formula; theory; remark; result
SiGe (28.125% Ge)–In0.625Al0.125Ga0.25As0.25P0.75 heterointerface on a (001) Si0.75Ge0.25 substrate; ML-HSE06 + SOC; this method failed a lab check; barrier height for electrons going from Si0.71875Ge0.28125 to In0.625Al0.125Ga0.25As0.25P0.75 0.22 eV
Pd in Al at 750 K; ML-r²SCAN; -; grain boundary segregation free energy -0.37 eV
I-4 ZnAl2Se4(100) on Fd-3m Ge(111), fit 2; ML-r2SCAN+rVV10 with HSE06 band edges; -; barrier height for holes going from ZnAl2Se4 to Ge -1.67 eV
Au3Nb deposited on a-HfO2, with 4.5 interfacial O atoms per nm²; ML-r²SCAN; "a learned potential made the glass; this method failed a lab check"; effective work function 5.22 eV